Estimates for ideal, clean interfaces

estimated r²SCAN+rVV10 run on Fm-3m HoAs(100) on I41md TaP(101) finished: work of separation per unit area = 1.77 J m⁻²
estimated r²SCAN+rVV10 run on rhombohedral nickel subsulfide (10-11) grown on face-centered cubic platinum(111) finished: work of separation per unit area = 2.38 J m⁻²
estimated r²SCAN+rVV10 run on hexagonal rhenium(10-11) grown on CsCl-type ErMg(111) finished: work of separation per unit area = 3.57 J m⁻²
estimated r²SCAN+rVV10 run on hexagonal ruthenium(0001) grown on tetragonal Ag2BaGeS4(100) (remark: this method failed a lab check: work of separation) finished: work of separation per unit area = 1.8 J m⁻²
estimated r²SCAN+rVV10 run on Pbcn Mo2C(010) on P-31m Ta2N(0001) finished: work of separation per unit area = 5.6 J m⁻²
estimated r²SCAN+rVV10 run on hexagonal titanium(10-11) grown on cubic YIr2(100) finished: work of separation per unit area = 4.92 J m⁻²
estimated r²SCAN+rVV10 run on hexagonal titanium(10-11) grown on trigonal BaMg2As2(0001) (remark: this method failed a lab check: work of separation) finished: work of separation per unit area = 1.83 J m⁻²
estimated r²SCAN+rVV10 run on hafnium germanate (112) (scheelite type)–magnesium(0001) interface (remark: this method failed a lab check: a work of adhesion's change between two substrates) finished: interface separation energy = 2.08 J m⁻²
estimated r²SCAN+rVV10 run on 413 MAX phase AlTi4N3(0001) grown on β-Ta2N(0001) finished: work of separation per unit area = 6.24 J m⁻²
estimated r²SCAN+rVV10 run on face-centered cubic gold(100) grown on cubic magnesium germanide (110) (remark: this method failed a lab check: work of separation) finished: work of separation per unit area = 2.18 J m⁻²
estimated r²SCAN+rVV10 run on cubic yttrium antimonide (100) grown on matlockite-type barium hydride chloride (101) (remark: this method failed a lab check: work of separation) finished: work of separation per unit area = 0.95 J m⁻²
estimated r²SCAN+rVV10 run on cubic boron arsenide (100) grown on cubic potassium bromide (110) finished: work of separation per unit area = 0.26 J m⁻²
estimated r²SCAN+rVV10 run on Nb-terminated niobium diboride (0001) (aluminium diboride type)–silver(001) interface (remark: this method has passed no lab check, and failed one on pairs that react) finished: interface separation energy = 3.22 J m⁻²
estimated r²SCAN+rVV10 run on ε-Ni3N(10-11) grown on CrVO4-type indium vanadate (010) (remark: this method failed a lab check: work of separation) finished: work of separation per unit area = 1.64 J m⁻²
estimated r²SCAN+rVV10 run on body-centered cubic tungsten(110) grown on tetragonal CoGa3(001) finished: work of separation per unit area = 3.95 J m⁻²
estimated r²SCAN+rVV10 run on CuAu-I-type platinum manganese (001) grown on cubic cadmium selenide (100) (remark: this method failed a lab check: work of separation) finished: work of separation per unit area = 1.79 J m⁻²
estimated r²SCAN+rVV10 run on Pnma PbCl2(001) on R-3c Ga2O3(0001) finished: work of separation per unit area = 0.73 J m⁻²
estimated r²SCAN+rVV10 run on vanadium monoboride (111) (CrB type)–cerium(111) interface (remark: this method has passed no lab check, and failed one on pairs that react) finished: interface separation energy = 3.33 J m⁻²
estimated r²SCAN+rVV10 run on full-Heusler Co2FeAl(100) grown on rhombohedral zirconium dichloride (0001) (remark: this method failed a lab check: work of separation) finished: work of separation per unit area = 0.68 J m⁻²
estimated r²SCAN+rVV10 run on rhombohedral bismuth(01-12) grown on β-Mn-type Mo3Al2C(110) finished: work of separation per unit area = 1.99 J m⁻²
estimated r²SCAN+rVV10 run on hexagonal YCu5(0001) grown on tetragonal NbPd3(112) finished: work of separation per unit area = 3.95 J m⁻²
estimated r²SCAN+rVV10 run on cubic LaPb3(100) grown on hexagonal tantalum diboride (10-12) finished: work of separation per unit area = 2.34 J m⁻²
estimated r²SCAN+rVV10 run on Na(110) on TiSi2(111) (C49 structure) (remark: this method has passed no lab check, and failed one on pairs that react) finished: interface separation energy = 1.21 J m⁻²
estimated r²SCAN+rVV10 run on orthorhombic cobalt digermanide (111) grown on hexagonal aluminum nitride (10-10) (remark: this method failed a lab check: work of separation) finished: work of separation per unit area = 1.57 J m⁻²
estimated r²SCAN+rVV10 run on P6/mmm MgB2(10-11) on Cmcm V2B3(010) finished: work of separation per unit area = 4.15 J m⁻²
estimated r²SCAN+rVV10 run on cubic Cu3Au(110) grown on cubic silicon(110) (remark: this method failed a lab check: work of separation) finished: work of separation per unit area = 2.77 J m⁻²
estimated r²SCAN+rVV10 run on antifluorite diiridium phosphide (111) grown on hexagonal Pt2B(10-10) finished: work of separation per unit area = 3.37 J m⁻²
estimated r²SCAN+rVV10 run on orthorhombic distrontium silicide (001) grown on titanium dioxide (112) (I4_1/amd) finished: work of separation per unit area = 0.99 J m⁻²
estimated r²SCAN+rVV10 run on monoclinic Ir4Si5(001) grown on body-centered cubic sodium(100) finished: work of separation per unit area = 1.46 J m⁻²
estimated r²SCAN+rVV10 run on C49 zirconium disilicide (001) grown on cubic gallium phosphide (110) (remark: this method failed a lab check: work of separation) finished: work of separation per unit area = 1.26 J m⁻²
estimated r²SCAN+rVV10 run on cubic YZn(111) grown on trigonal hafnium disulfide (0001) (remark: this method failed a lab check: work of separation) finished: work of separation per unit area = 1.74 J m⁻²
estimated r²SCAN+rVV10 run on cubic MgAu(111) grown on cubic AuZn(100) finished: work of separation per unit area = 2.18 J m⁻²